Neural-network predictions for possibly hypothetical materials (not calculations):

Mg4Te2SeO (space group I-4) by ML-r2SCAN meta-GGA => r2SCAN high-frequency relative permittivity 4.88
CuAl2(101) (I4/mcm) on top of ZnO(10-10) (P6_3mc) by ML-r²SCAN+rVV10 (remark: this method failed a lab check) => work per unit area to separate the interface into two free surfaces 1.91 J/m²
NaBaZr2F11 (space group I4/m) by ML-r2SCAN meta-GGA => K0 65 GPa
NbIrBe2 (space group F-43m) by ML-HSE06 hybrid DFT => predicted band gap Eg 0.75 eV
amorphous Ba87La13 oxynitride with 5% N by ML-r²SCAN with HSE06's shift (remark: a learned potential made the glass; this method failed a lab check) => predicted optical gap E_opt from Tauc extrapolation 2.99 eV
β-AlIn0.5Ga0.5O3/β-Al1.5Ga0.5O3 on β-Ga2O3(−201) by an ML model of a dielectric-dependent hybrid + spin-orbit coupling (remark: this method failed a lab check) => valence band offset of β-AlIn0.5Ga0.5O3 with respect to β-Al1.5Ga0.5O3 0.62 eV
film of Mn3Ba on a-SiO2 by ML-r2SCAN meta-GGA (remark: a learned potential made the glass; this method failed a lab check) => Φm,eff 2.87 eV
La2LuAg3S6 (space group Cc), at 300 K by ML-r2SCAN meta-GGA => isotopically pure κph 0.64 W m-1 K-1